Estimates for ideal, clean interfaces

Q: What does ML-r2SCAN+rVV10 give for Pm-3m ScPt3(111) on P63/mmc Er(0001)?
A: The interface separation energy is 4.18 J/m².